Estimates, from a fitted model

For each compound: ML-estimated forbidden gap [electron volts]; ML-estimated Debye temperature [kelvins]; ML-estimated static dielectric constant; ML-estimated Young's modulus [gigapascals]
Cs13ScSi3Se14 2.59 127 7.7 18.1
Ag3As0.4P0.6S3 2.15 149 15.9 23.6
Bi0.8In0.2Br3 2.50 118 10.6 17.8
CuSb0.76Bi0.24S2 1.21 251 26.9 64
Ni0.9Mn0.1O 3.71 587 12.7 222
CuIn0.9Ga0.1Se2 (space group I-42d) 1.05 226 11.9 60
K2Mg1.5Zn1.5Se4 3.21 220 9.6 38.5
La3Ti2Sb3S13 1.28 262 42.5 60
YbFe2O5 1.78 459 20.5 170
K4SnBr6 3.62 144 8.2 17.1
MgTl2TeS4 1.79 170 21.9 31.8
CsSc(SO3)2 5.46 301 7.8 47.6
Cs3Bi1.69Sb0.31Br9 (space group P-3m1) 2.53 122 12.1 18.0
Dy2Mo4SO14 2.66 311 10.1 70
Ho6Zn4HgS14 2.51 263 13.6 77
Cu2S3Si0.73Sn0.27 1.87 329 10.3 83
Rb2NiGe3S8 2.30 224 8.4 33.9
CsZr6MnS0.14I13.86 0.82 137 9.0 29.4
DyBa8GaSi2S15 3.21 242 12.7 56
Cr(OCS)2 2.36 264 6.2 28.8
Ga2P4Se9 1.97 186 12.1 32.1
Ba0.8Sr1.2P2O7 7.22 387 8.3 81
Bi6CdI4Se8 (space group P-1) 1.20 141 40.5 34.1
NiMo2O6.93Se0.07 2.41 354 7.5 77
V0.01TePb0.99 0.32 167 376 59
Cs6MnTe4S9 1.78 140 8.4 21.4
Ba3Sb0.1Bi1.9As4O16 (space group C2/c) 3.60 297 14.3 76
CaSb6As2Se3O22 3.60 320 9.8 77
SrSiF6 11.03 368 7.2 67
InTe0.64P0.36 0.74 177 18.7 51
Cd2InAgSe4 1.14 176 9.9 40.4
Cd2Sb3Cl 1.17 169 21.0 39.6